Approximate values: calculated results with some random noise added.

In this work, the pairing energy for B$_{\mathrm{Mg}}^{+1}$ + N$_{\mathrm{O}}^{-1}$ → (B$_{\mathrm{Mg}}$–N$_{\mathrm{O}}$)$^{0}$ (> 0 is attractive) for B on Mg's site next to N on O's site in MgO (Fm-3m) at the approximate hybrid DFT (HSE06) level is about 2.1 eV.
Result for the Cl$_{\mathrm{O}}$-Zn$_{\mathrm{Ga}}$ associate in monoclinic Ga$_{2}$O$_{3}$, approximate hybrid DFT (HSE06) level, pairing energy for Fermi energy at mid-gap (> 0 is attractive): about 0.9 eV.
For the Al$_{\mathrm{C}}$-Al$_{\mathrm{C}}$ associate in diamond (C), we find the approximate hybrid DFT (HSE06) pairing energy for Fermi energy at mid-gap (> 0 is attractive) to be about -0.88 eV.
Checked the approximate hybrid DFT (HSE06) pairing energy for C$_{\mathrm{O}}^{+2}$ + Mg$_{\mathrm{Hf}}^{-2}$ → (C$_{\mathrm{O}}$–Mg$_{\mathrm{Hf}}$)$^{0}$ (> 0 is attractive) for the C$_{\mathrm{O}}$-Mg$_{\mathrm{Hf}}$ associate in monoclinic HfO$_{2}$ and got 2.0 eV.
At the approximate DFT (r2SCAN) level, the pairing energy for Al$_{\mathrm{Ga}}^{0}$ + Li$_{\mathrm{Ga}}^{+1}$ → (Al$_{\mathrm{Ga}}$–Li$_{\mathrm{Ga}}$)$^{+1}$ (> 0 is attractive) for the Al$_{\mathrm{Ga}}$-Li$_{\mathrm{Ga}}$ associate in wurtzite GaN (P6$_{3}$mc) is 0.18 eV.
The approximate hybrid DFT (HSE06) pairing energy for Fermi energy at the conduction band edge (> 0 is attractive) for the V$_{\mathrm{Ga}}$-V$_{\mathrm{Sb}}$ associate in GaSb-I (remark: v_Sb(-1) can rearrange into a lower defect; v_Sb can rearrange into a lower defect) is 0.8 eV.
Note that the approximate hybrid DFT (HSE06) pairing energy for Fermi level at the host's own trapped hole's level (> 0 is attractive) for the Zr$_{\mathrm{Sc}}$-H$_{\mathrm{i}}$ associate in cubic Sc$_{2}$O$_{3}$ (Ia-3) is about -0.68 eV.
Approximate hybrid DFT (HSE06) pairing energy for O$_{\mathrm{C}}^{-1}$ + O$_{\mathrm{C}}^{0}$ → (O$_{\mathrm{C}}$–O$_{\mathrm{C}}$)$^{-1}$ (> 0 is attractive) for the O$_{\mathrm{C}}$-O$_{\mathrm{C}}$ associate in C (Fd-3m): 4.95 eV.
Evaluating the pairing energy for Ge$_{\mathrm{Si}}^{0}$ + Ge$_{\mathrm{Si}}^{0}$ → (Ge$_{\mathrm{Si}}$–Ge$_{\mathrm{Si}}$)$^{0}$ (> 0 is attractive) for the Ge$_{\mathrm{Si}}$-Ge$_{\mathrm{Si}}$ associate in α-quartz SiO$_{2}$ (P3$_{2}$21) with approximate DFT (r2SCAN) gives about 0.1 eV.
For a system consisting of the Al$_{\mathrm{Zn}}$-O$_{\mathrm{i}}$ associate in InGaZnO$_{4}$ (indium gallium zinc oxide) (P2/m, an ordered alloy), the approximate hybrid DFT (HSE06) pairing energy for Al$_{\mathrm{Zn}}^{+1}$ + O$_{\mathrm{i}}^{-2}$ → (Al$_{\mathrm{Zn}}$–O$_{\mathrm{i}}$)$^{-1}$ (> 0 is attractive) is 1.66 eV.
Checked the approximate hybrid DFT (HSE06) pairing energy for Ge$_{\mathrm{Y}}^{-2}$ + Ge$_{\mathrm{Y}}^{-2}$ → (Ge$_{\mathrm{Y}}$–Ge$_{\mathrm{Y}}$)$^{-4}$ (> 0 is attractive) for the Ge$_{\mathrm{Y}}$-Ge$_{\mathrm{Y}}$ associate in cubic Y$_{2}$O$_{3}$ (remark: some electrons of Ge_Y–Ge_Y(-4) may be the host's own; the host may rearrange around Ge_Y–Ge_Y(-4); some electrons of Ge_Y(-2) may be the host's own) and got about -0.19 eV.
The approximate hybrid DFT (HSE06) number for the pairing energy for Ti$_{\mathrm{Al}}^{-1}$ + Zr$_{\mathrm{Al}}^{0}$ → (Ti$_{\mathrm{Al}}$–Zr$_{\mathrm{Al}}$)$^{-1}$ (> 0 is attractive) of Ti on Al's site next to Zr on Al's site in α-Al2O3 (R-3c) is about 1.2 eV.
Approximate hybrid DFT (HSE06) pairing energy for C$_{\mathrm{O}}^{+4}$ + N$_{\mathrm{O}}^{0}$ → (C$_{\mathrm{O}}$–N$_{\mathrm{O}}$)$^{+4}$ (> 0 is attractive) for C on O's site next to N on O's site in beta-Ga2O3 (C2/m) (remark: C_O–N_O(+4) may not be converged; the host may rearrange around C_O–N_O(+4)): 1.00 eV.
Note on the Si$_{\mathrm{Zn}}$-V$_{\mathrm{Zn}}$ associate in zincite (ZnO): pairing energy for Fermi energy at the conduction band edge (> 0 is attractive) with approximate hybrid DFT (HSE06) is 2.21 eV.
Density functional theory with approximate hybrid DFT (HSE06) puts the pairing energy for Ga$_{\mathrm{Hf}}^{0}$ + H$_{\mathrm{i}}^{+1}$ → (Ga$_{\mathrm{Hf}}$–H$_{\mathrm{i}}$)$^{+1}$ (> 0 is attractive) for the Ga$_{\mathrm{Hf}}$-H$_{\mathrm{i}}$ associate in ordered Hf$_{0.5}$Zr$_{0.5}$O$_{2}$ (Pc, an ordered alloy) at about 0.43 eV.
